Values estimated by a neural network for materials that may not exist.

When the interface of ZnxCd1−xSe (x = 0.5) with Al0.0625Ga0.9375As0.75Sb0.25 grown on GaAs(001) is calculated with ML-HSE06 + SOC (remark: this method failed a lab check), the ΔE_c (Al0.0625Ga0.9375As0.75Sb0.25 relative to Zn0.5Cd0.5Se) is 0.41 eV.